{"formula": "GaAs(110) covered by GdGaO3(100)", "xc": "ML-r²SCAN+rVV10 with HSE06 band edges", "remark": "4f levels left out", "VBO (GdGaO3 relative to GaAs) [eV]": -3.69}
{"formula": "CeHfIn4O10", "sg": "C2/c", "xc": "ML-r2SCAN", "electron band mass [m₀]": 31}